formula & space group & method & result \\
\hline
ClO21Sr5Ta6Tl & C2/m & ML-r²SCAN+rVV10 & hole effective mass m_h* 3.7 m0 \\
CrLaO6Ta & P-31c & ML-r²SCAN+U & hole effective mass m_h* 4.3 m0 \\
CdMo3O12Th & P63/m & ML-r2SCAN meta-GGA & hole effective mass m_h* 12.6 m0 \\
Al7VIn7Sb15 & P42nm & an ML model of a calculation of effective masses (r²SCAN on HSE06's structure, without spin-orbit coupling) & mean hole effective mass m_h* 0.64 m0 \\
Be2Te3Zn & P63/mmc & ML-r²SCAN+rVV10 & hole effective mass m_h* 0.46 m0 \\
C10H8I2N2O2Pb & C2/c & ML-r²SCAN+rVV10 & hole effective mass m_h* 2.45 m0 \\
Ta3Mn4BiSb4O24 & R3m & ML-r²SCAN+U & hole effective mass m_h* 6.5 m0 \\
Na3CaB5O10 & P-1 & ML-r2SCAN meta-GGA & hole effective mass m_h* 12.0 m0 \\